Machine-learning estimates for known or invented materials:

MgMn2S3 (Immm, orthorhombic) / ML-r2SCAN meta-GGA / d(log moment)/d(log volume) 0.17
Co4PdS8 (C2/m) / ML-r2SCAN meta-GGA / d(log moment)/d(log volume) 4.48
Hf3Ru2RhGa3 (P-62m) / ML-r2SCAN meta-GGA / d(log moment)/d(log volume) 3.40
HfCo4Ga5 (P4/mmm, tetragonal) / ML-r2SCAN meta-GGA / d(log moment)/d(log volume) 4.11